Properties predicted by machine learning for real and hypothetical materials.

With ML-r2SCAN+rVV10, we obtain for NaPaBrS4 (space group C2/m, No. 12) an estimated band gap of 0.93 eV.